{"formula": "Sc2Nb3Si4", "sg": "#14", "xc": "ML-r2SCAN", "plasma frequency [eV]": 2.52}
{"formula": "Be15CrS16", "sg": "R3m", "case": "(10-17) surface", "xc": "ML-r2SCAN", "E_surf [J m⁻²]": 0.75}
{"formula": "non-crystalline Zr0.5Sr0.32Nb0.18O1.4N0.247", "xc": "ML-r2SCAN+rVV10", "remark": "a learned potential made the glass", "ΔEf [eV/atom]": -3.13}
{"formula": "Ga3ScP4", "sg": "#215", "case": "P self-interstitial", "xc": "ML-HSE06", "remark": "further charges may be stable", "trap level Et − Ev (0/+) [eV]": 1.06}